Surrogate-model predictions

When Ag substituting for Ga complexed with In substituting for Ga in GaP is calculated with surrogate hybrid DFT (HSE06) (remark: shallow levels aren't counted), the E(−1/0) - E$_{VBM}$ is 0.31 eV. When In on a lattice site complexed with interstitial N in Si is calculated with estimated hybrid DFT (HSE06) (remark: shallow levels aren't counted), the E(−1/0) - E$_{VBM}$ is 1.12 eV.